Estimates, from a fitted model

For each compound: ML-estimated fundamental gap [electron volts]; ML-estimated highest zone-centre phonon frequency [cm^-1]; ML-estimated melting point [K]; ML-estimated Young modulus [GPa]; ML-estimated bulk modulus [GPa]
LiCdP<sub>0.95</sub>As<sub>0.05</sub> | 1.27, 316, 1231, 94, 58
CuPSeZr | 1.00, 349, 1642, 123, 96
Al<sub>2</sub>BaIn<sub>2</sub>O<sub>7</sub> | 3.89, 840, 1978, 128, 113
PbTe<sub>0.5</sub>Se<sub>0.35</sub>O<sub>0.012</sub>S<sub>0.138</sub> | 0.33, 78.2, 1151, 62, 45.3
AlBaBiSe<sub>4</sub> | 1.66, 361, 1215, 42.6, 28.6
Ga1.68Fe0.32O3 | 3.12, 753, 1756, 215, 200
KMn2InTe4 | 1.36, 208, 1063, 23.9, 20.6
LiFeSi1.98Ge0.02O6 | 2.88, 1084, 1455, 160, 115
KO<sub>8</sub>ScSe<sub>2</sub> | 4.80, 955, 1106, 47.8, 27.8
Cd<sub>4</sub>Cl<sub>3</sub>Yb<sub>2</sub> | 1.55, 174, 1007, 54, 44.7
GeHf<sub>2</sub>S<sub>6</sub>Si<sub>2</sub> | 1.49, 493, 1379, 67, 39.5
As<sub>5</sub>Ca<sub>6</sub>Co | 0.99, 281, 1746, 81, 54
Nb2HgPdS7 | 1.21, 449, 1189, 49.4, 38.4
AsPbSe<sub>3</sub> | 1.19, 260, 806, 37.4, 34.6
GeSe<sub>14</sub> | 1.75, 311, 513, 23.4, 15.3
Ge0.98In0.02 | 0.69, 291, 908, 101, 69